Read every value below as a machine-learned estimate of what the stated method would give, not as a calculation or measurement. Some random noise has been added.

Method: estimated HSE06 hybrid DFT; property: interstitial binding energy (relative to the existing neutral cluster and a distant neutral interstitial, positive if bound); structure: a vacancy decorated with three Ga on adjacent substitutional sites in diamond-cubic germanium after capturing the C interstitial; value: 5.5 eV.
For the Ni–W complex (Ni_Si–W_i) in zinc-blende SiGe (ordered alloy phase), the association energy (neutral defects, positive = bound) at the estimated HSE06 hybrid DFT level of theory is about 2.2 eV.
At the estimated HSE06 hybrid DFT level, the pairing energy for neutral pair from neutral constituents (energy released on pairing) for the (Co_i–Pd_Ge) defect complex in germanium (Ge) is 1.91 eV.
We report the estimated HSE06 hybrid DFT pairing energy (neutral pair from neutral constituents, isolated defects minus complex) for zinc incorporated on the silicon sublattice complexed with zirconium incorporated on the silicon sublattice in zinc-blende SiGe (F4̄3m, chemically ordered alloy) as 0.5 eV.
Within the estimated HSE06 hybrid DFT approximation, the Eb (energy released on pairing) for neutral pair from neutral constituents for a Sn atom occupying a Si lattice site neighboring H at an interstitial site in zinc-blende SiGe (F-43m, No. 216, atomically ordered alloy) takes the value 0.35 eV.
The trapping energy (energy released when the neutral cluster binds one more neutral interstitial) for interstitial F held at a vacancy decorated with two As on adjacent substitutional sites in diamond-cubic germanium, according to estimated HSE06 hybrid DFT, is 1.7 eV.
Estimated HSE06 hybrid DFT | a vacancy with one Bi and two N on neighbouring lattice sites in Ge | full dissociation energy (cost of separating the cluster into a vacancy and individual dopants, all neutral) | 5.4 eV
Within the estimated HSE06 hybrid DFT approximation, the pair binding energy (energy cost of separating the pair) for neutral pair from neutral constituents for a P-for-Si substitution complexed with interstitial Na in zinc blende Si0.5Ge0.5 (compositionally ordered alloy) takes the value 0.5 eV.
Within estimated HSE06 hybrid DFT, the attachment energy (one extra neutral interstitial joining a neutral cluster, positive if bound) for Ti at an interstitial site attached to a vacancy whose nearest neighbours include one Sb in Ge comes to 2.9 eV.
When an extra Zn atom between lattice sites held at the dopant-decorated vacancy S2V in diamond-cubic Ge (Fd-3m) is treated with estimated HSE06 hybrid DFT, the interstitial binding energy (relative to the existing neutral cluster and a distant neutral interstitial, positive if bound) is about 3.7 eV.
Method: estimated HSE06 hybrid DFT; property: binding energy (positive if they attract) (between neutral defects); structure: a defect pair of a P substitutional on Ge and a Pt interstitial defect (P$_\text{Ge}$–Pt$_\text{i}$) in zinc-blende SiGe (ordered mixed crystal); value: 0.7 eV.
For Ag at an interstitial site bound to a complex of one vacancy and one Sn on adjoining lattice sites in diamond cubic Si (remark: all defects neutral), we find the estimated HSE06 hybrid DFT incremental interstitial binding energy to be about 3.7 eV.
The estimated HSE06 hybrid DFT prediction for the association energy for neutral pair from neutral constituents (positive if bound) of the Br–Sb complex (Br$_{Si}$–Sb$_{Si}$) in Si is 1.27 eV.
For an extra Cl atom between lattice sites attached to a vacancy decorated with three N on adjacent substitutional sites in diamond-cubic germanium, the capture energy (drop in energy on adding one neutral interstitial to the neutral cluster) expected from estimated HSE06 hybrid DFT is 4.2 eV.
The estimated HSE06 hybrid DFT number for the interstitial trapping energy (energy before capture minus energy after, neutral charge states throughout) of the Cl interstitial attached to a complex of one vacancy and one Al on adjoining lattice sites in diamond cubic Si (Fd-3m) is 3.89 eV.
